- MgGeN₂ [Pna2₁]: ML-r²SCAN Tr(κL)/3 of the isotopically pure material at room temperature (BTE, r2SCAN functional) 71 W/(m·K)
- Ba3CaO4 [Cmmm], (131) surface, from the bulk band edges: ML-HSE06 ionization potential 3.8 eV
- Mo(110)/LaInO₃(100) stack: ML-r²SCAN+rVV10 (remark: this method failed a lab check) ideal work of separation 2.7 J/m²
- Pd(001)/MgF₂(110) stack: ML-r²SCAN+rVV10 with HSE06 band edges Schottky barrier height for electrons 3.4 eV
- YScCo₂₇Se₂₆ [P3]: ML-r²SCAN predicted band gap 0.0 eV
- fcc Ag, single germanium impurity atom: ML-r²SCAN solution energy referenced to the solute's elemental chemical potential 0.5 eV
- SiGe (Ge fraction 0.875)/SiGe (Ge fraction 0.4375) heterostructure, (001) orientation, at the in-plane lattice constant of Si₀.₅Ge₀.₅: ML-HSE06+SOC (remark: this method failed a lab check) barrier height for electrons going from the first layer to the second layer -0.3 eV
- Cu₃Au₁₂Zn [P4/mmm]: ML-r²SCAN bulk modulus B 152 GPa